Properties predicted by machine learning for materials that may not exist:

With ML-DFT (r2SCAN), we obtain for a single copper impurity atom in titanium (#194) a heat of solution from its element of 0.4 eV. Calculations on HoHg(110) on ferroelectric orthorhombic ZrO2(100) with ML-r2SCAN+rVV10 with HSE06 band edges (remark: this method failed a lab check; 4f levels left out) yield an electron barrier of 0.9 eV. With ML-DFT (r2SCAN), we obtain for the (20-25) surface of Na2CuAl2 (R-3m) a work function of 2.8 eV. Calculations on amorphous Sn53Ti31Y16 oxide with ML-hybrid DFT (HSE06) (remark: a learned potential made the glass) yield a predicted gap with tail states of 4.0 eV. Calculations on SrTiV2O8 (#164) with ML-DFT (r2SCAN) yield an electronic permittivity of 4.3. With ML-DFT (r2SCAN), we obtain for sodium thioantimonate (#31) (remark: without LO-TO splitting) a highest zone-center phonon of 378 cm⁻¹. Calculations on Sb on Sn's site in Li2SnO3 (P3112) (in the growth that favours it most) with ML-r2SCAN with HSE06 band edges (remark: further charges may be stable) yield a formation energy with Fermi level in mid gap of -0.8 eV. With ML-r2SCAN+rVV10, we obtain for a Pd7Se2(001)/HoS(100) junction (remark: this method failed a lab check) a work of separation of 2.5 J/m². With ML-r2SCAN+rVV10, we obtain for amorphous (ZrO2)0.392(Al2O3)0.157(Nb2O5)0.15(HfO2)0.301 (remark: a learned potential made the glass) a formation energy of -3.4 eV/atom. Calculations on a (10-10) slab of YGe2 (#191) with ML-r2SCAN+rVV10 yield a work function of 4.5 eV. With an ML model of the bands' velocities (r2SCAN, with PBEsol's spin-orbit correction), we obtain for FeLi2AsTe4 (P4/mmm) a plasma energy in r2SCAN of 3.1 eV. Calculations on Sc4Ir7Ge6 (#229) with ML-DFT (r2SCAN) yield a phonon-limited resistivity at 300 K of 51 μΩ cm. With ML-DFT (r2SCAN), we obtain for a (100) slab of Na2VO2F3 (#62) (from the bulk band edges) an ionization energy of 7.0 eV. Calculations on a (201) slab of pyrite-type rhodium ditelluride with ML-DFT (r2SCAN) yield a surface energy of 0.6 J/m². With ML-DFT (r2SCAN), we obtain for a PtNi/a-SiO2 gate stack (remark: a learned potential made the glass; this method failed a lab check) an effective work function of 4.8 eV. Calculations on SnGeSiS6 (#14) with ML-r2SCAN+rVV10 yield a shear modulus of 12 GPa. With ML-DFT (r2SCAN), we obtain for a (107) slab of Pd3Pt4 (#139) a work function of 5.4 eV. Calculations on Ac2SeF4 (#166) with ML-DFT (r2SCAN) yield an electron effective mass of 0.6 electron masses. With ML-DFT (r2SCAN), we obtain for the (100) surface of Sr2Al2Ge3 (C2/m) a work function of 2.4 eV. With ML-r2SCAN with HSE06 band edges, we obtain for a Zr3Ir contact on AlN(0001) (remark: this method failed a lab check) an electron barrier of 2.8 eV. With ML-r2SCAN+rVV10, we obtain for ZnN (#61) a bulk modulus of 155 GPa. Calculations on a Tc3Si/a-ZrO2 gate stack with ML-DFT (r2SCAN) (remark: a learned potential made the glass) yield a unrelaxed work of separation of 2.1 J/m². With ML-r2SCAN+rVV10 with HSE06 band edges, we obtain for Mo_i in Hg2MoS4 (#111) (remark: further charges may be stable) a transition level above valence band (0/-1) of 1.2 eV. Calculations on V_Ga in Y9Ga5S21 (#146) with ML-r2SCAN+rVV10 with HSE06 band edges (remark: further charges may be stable) yield a transition level above valence band (0/-1) of 1.1 eV. Calculations on a largely disordered Sr3Nb/a-HfSiO4 gate stack, with 2 O/nm² at the interface with ML-DFT (r2SCAN) (remark: a learned potential made the glass) yield a unrelaxed work of separation of 2.8 J/m². Calculations on a La2Hf2O7(110)/Bi2O2Te(103) junction with ML-r2SCAN+rVV10 (remark: this method failed a lab check) yield a work of separation of 0.7 J/m². Calculations on O-doped Ta at 550 K with ML-DFT (r2SCAN) yield a free energy of segregation to grain boundaries of -1.4 eV. Calculations on Er2Cu(SO4)2(GeO3)2 (#2) (at 300 K) with ML-DFT (r2SCAN) yield an isotopically pure lattice thermal conductivity of 2.6 W/(m K). With ML-r2SCAN+rVV10, we obtain for a (110) slab of Cd4Te3Se (#31) a surface energy of 0.3 J/m². With ML-DFT (r2SCAN), we obtain for a Mn5Si3 contact on 3C-SiC(001) an interface energy of 3.2 J/m². With ML-r2SCAN+rVV10 with HSE06 band edges, we obtain for N_Se in Sr6ZrSe8 (#225) (in the growth that favours it most) (remark: further charges may be stable) a formation energy with Fermi level in mid gap of 2.1 eV. With ML-r2SCAN and HSE06, we obtain for CsLa2OsO6 (P21/c) an electronic permittivity of 4.3.